ML estimates for possibly hypothetical materials.

crystal; symmetry; system; method; remark; result
MnK3I5; Ibam; -; ML-r2SCAN+U+rVV10; -; modulus of elasticity in shear 6 GPa
Sc4Ti4Ge4N5; C2/m; -; ML-r2SCAN+rVV10; -; estimated VBM–CBM gap 0.0 eV
ZrGaSn2Ge2Pd3; I4/mmm; -; ML-r2SCAN; -; estimated VBM–CBM gap 0.0 eV
(331)-oriented L21-AlTiNi2 surface; -; -; ML-r2SCAN; -; surface energy γ 2.3 J/m^2
Na4ICl3; I-42m; -; ML-r2SCAN+rVV10; -; hole effective mass 3.0 mₑ
Be5Ta3CN5; P-6m2; -; ML-r2SCAN; -; E_form -1.1 eV/atom
β-AlIn0.25Ga0.75O3/β-Al0.5In0.5GaO3 on β-Al0.25In0.5Ga1.25O3(001); -; -; an ML model of a dielectric-dependent hybrid + spin-orbit coupling; this method failed a lab check; barrier height for electrons going from β-AlIn0.25Ga0.75O3 to β-Al0.5In0.5GaO3 -0.4 eV
MgAl2O4; Fd-3m; interstitial Ne; an ML model of the study of a defect (r2SCAN, against HSE06's band edges); further charges may be stable; defect formation energy for a midgap Fermi level, minimized over the allowed atomic chemical potentials 3.8 eV
IrTa2O7; P21/c; (20-1) surface; ML-r2SCAN+rVV10; -; vacuum work function 6.4 eV
Rb2HfCl4F2; C2/m; -; ML-r2SCAN+rVV10; -; effective mass of electrons 2.3 mₑ
non-crystalline lanthanum aluminum silicon oxide (La0.48Al0.33Si0.19O1.595); -; -; ML-r2SCAN; a learned potential made the glass; formation energy per atom (ΔEf) -3.4 eV/atom
(21-30)-oriented Co7Ta3As2 surface; P63/mmc; -; ML-RPBE; -; ΔE_H (RPBE) -0.8 eV